Formula & Symmetry & System & Functional & Remark & Result \\
\hline
monoclinic Ba$_5$In$_3$HfNb$_3$O$_{18}$ & C2/m & - & ML-r2SCAN & - & formation energy per atom -2.92 eV atom⁻¹ \\
amorphous indium tin zirconium oxide (In$_{0.37}$Sn$_{0.32}$Zr$_{0.31}$O$_{1.815}$) & - & - & ML-r2SCAN+rVV10 & a learned potential made the glass & elastic modulus (E) 121 GPa \\
monolayer MoSi$_2$N$_4$ supported on VN (100) & - & - & ML-r2SCAN+rVV10 with HSE06 band edges & this method failed a lab check & electron injection barrier 0.17 eV \\
HgCdSe (Hg fraction 0.1875)/Al$_{0.6875}$Ga$_{0.3125}$P$_{0.125}$Sb$_{0.875}$ heterojunction, pseudomorphic on CdS(001) & - & - & ML-HSE06 + SOC & this method failed a lab check & conduction band discontinuity ΔE$_c$ (positive if higher in Al$_{0.6875}$Ga$_{0.3125}$P$_{0.125}$Sb$_{0.875}$) 1.20 eV \\
amorphous YSiAlON (17.6 at.% Y, 11.4 at.% Si, 10.2 at.% Al, 53.5 at.% O and 7.3 at.% N) & - & - & ML-r2SCAN & a learned potential made the glass & static relative permittivity 12.2 \\
monoclinic beryllium indium gallium phosphide (Be$_3$In$_2$Ga$_4$P$_6$) & P2/c & - & ML-G0W0 with spin-orbit coupling & - & predicted bandgap energy 0.69 eV \\
GaN/CdZnO (Cd fraction 0.125) heterojunction, pseudomorphic on Mg$_{0.0625}$Zn$_{0.9375}$O(0001) & - & - & ML-HSE06 + SOC & this method failed a lab check & valence band discontinuity ΔE$_v$ (positive if higher in GaN) -0.09 eV \\
hexagonal AlN (11$\bar{2}$0) with a rhombohedral Y$_2$C (0001) overlayer & - & - & ML-r2SCAN+rVV10 & this method failed a lab check & work of separation (WoS) 2.03 J m-2 \\
amorphous Si-C-P-N (9 at.% C, 9 at.% P and 5 at.% N, balance Si, ρ = 2.233 g/cm³) & - & - & ML-r2SCAN+rVV10 & a learned potential made the glass & elastic modulus (E) 114 GPa \\
monoclinic C$_7$H$_{11}$N$_3$O$_2$S & P2$_1$ & (101) slab, from the bulk band edges & ML-HSE06 & - & VBM depth below vacuum 6.28 eV \\
Ti3N4 & P31c & Sb on Ti's site & an ML model of the study of a defect (r2SCAN, against HSE06's band edges, with one trapped carrier's self-interaction removed) & further charges may be stable & ΔE$_f$ of the defect at midgap under optimal growth conditions for its formation 2.11 eV \\
amorphous Te-Se-Si-Ge (34 at.% Se, 9 at.% Si and 8 at.% Ge, balance Te) & - & - & ML-r2SCAN with HSE06's shift & a learned potential made the glass; this method failed a lab check & predicted Tauc bandgap E$_g$ 0.88 eV \\
Ca3NiPd2Cu6 & R-3m & - & ML-r2SCAN & - & formation energy per atom -0.27 eV atom⁻¹ \\
hexagonal LiBC & P6$_3$/mmc & neutral Li-site vacancy, Li-rich & ML-r2SCAN & - & E$_f$ 1.87 eV \\
amorphous silicon aluminum yttrium oxide (Si$_{0.7}$Al$_{0.25}$Y$_{0.05}$O$_{1.85}$) & - & - & ML-r2SCAN with HSE06's shift & a learned potential made the glass; this method failed a lab check & predicted Tauc bandgap E$_g$ 6.69 eV \\
tetragonal MgIn$_2$SiAs$_4$ & I$\bar{4}$2m & Se incorporated on the As sublattice, in the growth that favours it most & ML-r2SCAN with HSE06 band edges & further charges may be stable & formation energy with the Fermi level at midgap 0.53 eV \\